OK so PrSbSSe2 has an ML-estimated electronic dielectric constant of 13.